Predictions of a model fitted to DFT

With ML-r²SCAN+rVV10, we obtain for Sr4BiSbO (I4mm, tetragonal) (remark: without LO-TO splitting) a highest optical phonon frequency at Γ of 289 1/cm.